Estimates, from a fitted model

Columns: ML-estimated H_V [gigapascals]; ML-estimated thermal conductivity [W m⁻¹ K⁻¹]
La<sub>0.8</sub>Yb<sub>0.2</sub>BO<sub>3</sub> is 8 3.3
Cr<sub>2</sub>MnB<sub>2</sub> is 15 26
Cs<sub>2</sub>Y<sub>3</sub>Tl<sub>3</sub>TeSe<sub>6</sub> is 1.5 0.64
MgBi (#194) is 1.0 14
Yb1.674Sc0.186Ni21B6 is 10 18
MnCuFe is 3.3 23
ErIrB4 is 19 16
EuIr<sub>3</sub>Al is 6.7 11